ML-r2SCAN gives AuRu4Ge6 (I-42m) a formation energy of -0.17 eV/atom.
ML-HSE06 predicts that Ca3Mg2Zn3Cd2O10 (Fd-3m) has a formation energy of -2.08 eV/atom.